{"compound": "non-crystalline 71.8BaO-28.2Bi2O3 (mol%)", "method": "ML-r2SCAN+rVV10", "remark": "a learned potential made the glass", "formation energy [eV/atom]": -2.1}
{"compound": "MgSeO3·6H2O", "space_group": "R3", "method": "ML-r2SCAN+rVV10", "formation energy [eV per atom]": -1.2}